At the ML-r2SCAN level, the (101) ZnSr4Ba surface (P4/mmm, tetragonal) shows a ΔE_O* (r2SCAN) of -2.84 eV.
At the ML-RPBE level, the (110) FeMnTe2 surface (Cmcm, orthorhombic) shows a ΔE_H (RPBE) of 0.47 eV.